Output of a DFT surrogate for known or invented materials (not first-principles results):

[ML-r²SCAN] Na3USn2S6 in C2/m (remark: without LO-TO splitting): top zone-centre optical mode = 297 cm^-1
[ML-r²SCAN] Li14Sm3I2N5O3 in Pma2, no. 28 (remark: without LO-TO splitting): top zone-centre optical mode = 739 cm^-1
[ML-r²SCAN] Ba24MnZr5O36 in P-3 (remark: without LO-TO splitting): top zone-centre optical mode = 627 cm^-1
[ML-r²SCAN] MgCd2(PO4)2 in Pmmn, no. 59 (remark: without LO-TO splitting): top zone-centre optical mode = 1149 cm^-1
[ML-r2SCAN+rVV10] RbBi2Br7 in P-1 (remark: without LO-TO splitting): top zone-centre optical mode = 188 cm^-1
[ML-r²SCAN] Ca2Pd2Ag in Immm, no. 71 (remark: without LO-TO splitting): top zone-centre optical mode = 208 cm^-1
[ML-r2SCAN+rVV10] KTmS2 in R-3m, no. 166 (remark: without LO-TO splitting): top zone-centre optical mode = 284 cm^-1
[ML-r²SCAN] Mn8SbAs3Se16 in R-3, no. 148 (remark: without LO-TO splitting): top zone-centre optical mode = 238 cm^-1
[ML-r²SCAN] Y4Zn3Ga2Ru6Pt in P4/mmm, no. 123 (remark: without LO-TO splitting): top zone-centre optical mode = 255 cm^-1
[ML-r²SCAN] InMo5O8 in F-43m, no. 216 (remark: without LO-TO splitting): top zone-centre optical mode = 653 cm^-1
[ML-r²SCAN] SiB24C in P-4n2, no. 118 (remark: without LO-TO splitting): top zone-centre optical mode = 1207 cm^-1
[ML-r2SCAN+rVV10] Y6As3P2Te in C2/m, no. 12 (remark: without LO-TO splitting): top zone-centre optical mode = 273 cm^-1
[ML-r2SCAN+U] MgMnP2O7 in C2, no. 5 (remark: without LO-TO splitting): top zone-centre optical mode = 1148 cm^-1
[ML-r²SCAN] BaBeSi3O8 in P-1, no. 2 (remark: without LO-TO splitting): top zone-centre optical mode = 1157 cm^-1
[ML-r²SCAN] KLaO2 in R-3m, no. 166 (remark: without LO-TO splitting): top zone-centre optical mode = 426 cm^-1
[ML-r²SCAN] Pb2BiO3F in Ibam (remark: without LO-TO splitting): top zone-centre optical mode = 556 cm^-1
[ML-r2SCANh] LaAgTh2O6 in Cmmm (remark: without LO-TO splitting): top zone-centre optical mode = 636 cm^-1
[ML-HSEsol] MgZrN2 in I41/amd, no. 141 (remark: without LO-TO splitting): top zone-centre optical mode = 599 cm^-1
[ML-r²SCAN] HfNiAs in P1, no. 1 (remark: without LO-TO splitting): top zone-centre optical mode = 270 cm^-1
[ML-r²SCAN] AgGeF6 in P-1, no. 2 (remark: without LO-TO splitting): top zone-centre optical mode = 652 cm^-1
[ML-r²SCAN] CdCrSnS4 in Imma, no. 74 (remark: without LO-TO splitting): top zone-centre optical mode = 340 cm^-1
[ML-r²SCAN] CuIrTaO6 in P42nm, no. 102 (remark: without LO-TO splitting): top zone-centre optical mode = 799 cm^-1
[ML-r2SCAN+rVV10] AgIn4SbSe8 in R3m (remark: without LO-TO splitting): top zone-centre optical mode = 225 cm^-1
[ML-r²SCAN] MgMoSe2O4 in Immm, no. 71 (remark: without LO-TO splitting): top zone-centre optical mode = 730 cm^-1